Learned estimates of DFT results for known or invented materials:

ML-r2SCAN run on monoclinic praseodymium aluminium borate (C2/c), neutral missing O atom (V_O), O-rich limit finished: formation enthalpy = 6.42 eV
ML-HSE06 run on cubic zinc indate (Fd-3m), Fe substituting for In (Fe_In) (remark: further charges may be stable) finished: trap level E_t − E_v (0/+1) = 0.70 eV
ML-r2SCAN run on In-doped Cu at 900 K finished: Gibbs free energy of grain boundary segregation = -0.54 eV
ML-r2SCAN+rVV10 run on cubic YAg(110) on hexagonal vanadium aluminum carbide (0001) (remark: this method failed a lab check) finished: work of separation (WoS) = 3.19 J/m^2
ML-r2SCAN+rVV10 with HSE06 band edges run on scandium(0001) on top of yttrium orthoaluminate (010) finished: φ_Bn = 2.88 eV
ML-PBEsol run on monoclinic Ca₆B₇O₅ (P2/c) finished: shear elastic modulus = 71 GPa
ML-HSE06 run on monoclinic PdPO₄·H₂O (C2/c) finished: electronic dielectric constant = 3.95
ML-RPBE run on trigonal MgScTi₂ intermetallic (P-3m1), (0001)-oriented surface finished: adsorption energy of atomic chlorine at the GGA-RPBE level = -2.03 eV
ML-r2SCAN run on hexagonal yttrium platinum oxide YPt₄O (P-6m2) finished: bulk modulus B_0 = 200 GPa
ML-HSE06 with spin–orbit coupling run on Al0.25Ga0.75As/AlAs on GaAs(001) (remark: this method failed a lab check) finished: CBM of AlAs relative to Al₀.₂₅Ga₀.₇₅As = -0.10 eV
ML-r2SCAN run on trigonal NaLiRh₂S₂Cl₄ (01-11) (P3₁) finished: γ_surf = 0.43 J/m^2
ML-r2SCAN, quasi-harmonic to first order run on V12Zn8InGa12Mo2 (Pm-3) finished: α_V/3 at 300 K (r2SCAN) = 12.2 ×10⁻⁶ K⁻¹
ML-r2SCAN+rVV10 run on YMnSnPt6Rh2 (P4/mmm), (102) surface finished: workfunction = 4.52 eV
ML-r2SCAN run on tetragonal MnPtIn₂ intermetallic (P4/mmm) finished: heat of formation = -0.32 eV/atom
ML-r2SCAN, quasi-harmonic to first order run on orthorhombic NaCeScGe₈O₂₀ (P2₁2₁2₁) finished: α_V/3 at 300 K (r2SCAN) = 4.8 ×10⁻⁶ K⁻¹
ML-r2SCAN run on trigonal molybdenum zinc carbide Mo₂Zn₂C (0001) (P-3m1) finished: workfunction = 4.65 eV